At the ML-r2SCAN level, ThCr2 [P6/mmm] shows an elastic stiffness constant C12 of 43 GPa. At the ML-r2SCAN+rVV10 level, C4H12Cu3N20 [P-1] shows an elastic stiffness constant C12 of 13 GPa. At the ML-r2SCAN level, TiIn3BAuC2 [R3] shows an elastic stiffness constant C12 of 69 GPa. At the ML-r2SCAN level, Mg2Sr3Al9 [R-3m] shows an elastic stiffness constant C12 of 29 GPa. At the ML-r2SCAN level, Ca3Bi4Cr2O19 [R-3] shows an elastic stiffness constant C12 of 46 GPa. At the ML-r2SCAN level, Sc2Au2InSn [P4] shows an elastic stiffness constant C12 of 70 GPa. According to ML-r2SCAN, SrTiWO6 [P-31c] has an elastic stiffness constant C12 of 121 GPa. According to ML-r2SCAN, Fe7Re7W6 [F-43m] has an elastic stiffness constant C12 of 217 GPa.